These calculated values have been blurred a little, so none is exact.

In the approximate r²SCAN description of an indium atom occupying a gallium lattice site neighboring a silicon atom occupying a gallium lattice site in beta-Ga2O3, the ΔE relative to the closest pair (lowest found, q = +1, d = 4.47 Å) is about 0.0 eV.
The table lists the approximate r²SCAN ΔE relative to the closest pair (lowest found, q = +2, d = 5.13 Å) for a hafnium atom occupying an indium lattice site neighboring a zirconium atom occupying an indium lattice site in bixbyite In2O3 as 0.07 eV.
The approximate r²SCAN data give the ΔE relative to the closest pair (lowest found, q = -2, d = 3.74 Å) for As on N's site next to Li on Ga's site in wurtzite GaN (P63mc) (remark: As_N–Li_Ga can rearrange into a lower defect) as 0.3 eV.
This section concerns a gallium atom occupying an indium lattice site neighboring a tungsten atom occupying an indium lattice site in bixbyite In2O3, whose ΔE relative to the closest pair (lowest found, q = +3, d = 5.13 Å) in approximate r²SCAN is 0.30 eV.
Here the ΔE relative to the closest pair (lowest found, q = +1, d = 4.0 Å) for an aluminum atom occupying an yttrium lattice site neighboring a fluorine atom occupying an oxygen lattice site in C-type O3Y2 is given by approximate r²SCAN as about 0.70 eV.
Approximate r²SCAN | a selenium atom occupying a sulfur lattice site neighboring a tungsten atom occupying a molybdenum lattice site in 2H-MoS2 (P63/mmc, hexagonal) | ΔE relative to the closest pair (lowest found, q = 0, d = 4.61 Å) | -0.10 eV
Approximate r²SCAN ΔE relative to the closest pair (lowest found, q = -1, d = 4.36 Å) for an aluminum atom occupying a silicon lattice site neighboring a titanium atom occupying a silicon lattice site in 4H-CSi (P63mc, hexagonal): 0.1 eV.
Modelling a nitrogen atom occupying an oxygen lattice site neighboring a tantalum atom occupying a hafnium lattice site in ferroelectric orthorhombic HfO2 with approximate r²SCAN, one finds that the ΔE relative to the closest pair (lowest found, q = 0, d = 4.18 Å) is about 0.43 eV.
[approximate r²SCAN] The ΔE relative to the closest pair (lowest found, q = 0, d = 4.81 Å) for a fluorine atom occupying an oxygen lattice site neighboring a nitrogen atom occupying an oxygen lattice site in monoclinic HfO2 (P21/c, monoclinic) is 0.13 eV.
If you need the ΔE relative to the closest pair (lowest found, q = 0, d = 4.98 Å) for Sr on Hf's site next to a vacancy of O in monoclinic HfO2 (P21/c), approximate r²SCAN gives 1.0 eV.
The approximate r²SCAN ΔE relative to the closest pair (lowest found, q = 0, d = 4.33 Å) for a chlorine atom occupying an oxygen lattice site neighboring a magnesium atom occupying an aluminum lattice site in corundum (Al2O3) is about 0.39 eV.
With the approximate r²SCAN functional, the ΔE relative to the closest pair (lowest found, q = -3, d = 4.01 Å) for F on O's site next to a vacancy of Si in ZrSiO4 (I41/amd) (remark: F_O–v_Si can rearrange into a lower defect) works out to 1.61 eV.
Question: For a beryllium atom occupying a gallium lattice site neighboring a fluorine atom occupying a nitrogen lattice site in wurtzite GaN, what is the ΔE relative to the closest pair (lowest found, q = +1, d = 3.74 Å) in approximate r²SCAN? Answer: 0.7 eV.
For a carbon atom occupying an oxygen lattice site neighboring a molybdenum atom occupying an indium lattice site in c-In2O3 (remark: a level of C_O–Mo_In may be missing), the approximate r²SCAN ΔE relative to the closest pair (lowest found, q = +1, d = 4.78 Å) is 2.29 eV.
Note that the approximate r²SCAN ΔE relative to the closest pair (lowest found, q = +1, d = 3.23 Å) for an indium atom occupying a gallium lattice site neighboring a sulfur atom occupying a nitrogen lattice site in wurtzite GaN (P63mc, hexagonal) is about -0.41 eV.
In this work, the ΔE relative to the closest pair (lowest found, q = 0, d = 3.61 Å) for Mg on Si's site next to O on C's site in 4H-SiC (P63mc) at the approximate r²SCAN level is about 2.13 eV.
Entry for a tellurium atom occupying an antimony lattice site neighboring the gallium vacancy in GaSb-I: approximate r²SCAN ΔE relative to the closest pair (lowest found, q = -2, d = 5.09 Å) = 0.31 eV.
